# Approximate values from a learned model for real and hypothetical materials

Compound & Space group & Method & Plasma frequency ω$_p$ [eV] \\
\hline
monoclinic Sr$_2$Ca$_9$LaZn$_4$F$_8$ & No. 8 & ML-r2SCAN & 2.09 \\
MnCo15Ge3B & C2/m & ML-r2SCAN & 3.38 \\
tetragonal Y$_5$RhAg$_4$ & No. 123 & ML-r2SCAN & 4.71 \\
Sc3IrBi3Sn2 & P-62m & ML-r2SCAN & 3.16 \\